Fd-3m La2Zr2O7(110)/Immm CsO(010) heterojunction
functional: ML-r2SCAN+rVV10 with HSE06 band edges
valence band lineup (La2Zr2O7 measured from CsO): -2.2 eV

Cd3Cu2Sb5Cl5O10 (space group P-1)
functional: ML-hybrid DFT (HSE06)
high-frequency relative permittivity: 4.1

CuZn(110)/Al-ended V2AlC(0001)
functional: ML-r2SCAN+rVV10
remark: this method failed a lab check
interface separation energy: 2.9 J/m²

NaCu3Ti2O6 (space group Pccm)
functional: ML-r2SCAN+U
effective mass of electrons: 1.8 m_e

CrTi2S4 (space group C2/m)
functional: ML-r2SCAN+rVV10
plasma energy ħω_p: 1.7 eV

Sb(0001)/Ga-ended Ti2GaC(0001)
functional: ML-r2SCAN+rVV10
remark: this method failed a lab check
interface separation energy: 0.8 J/m²

amorphous Ga81Sc12Mg7 oxide
functional: ML-DFT (r2SCAN)
remark: a learned potential made the glass
estimated E_gap (incl. tail states): 3.3 eV

amorphous In0.08Ge0.13Te0.23Se0.56
functional: ML-r2SCAN+rVV10
remark: a learned potential made the glass
energy of formation ΔE_f: -0.1 eV/atom